Surrogate-model predictions

- ZnO, Re substitutional on Zn adjacent to a native Zn interstitial: surrogate hybrid DFT (HSE06) (remark: shallow levels aren't counted) (3+/2+) defect level above the top of the valence band 1.86 eV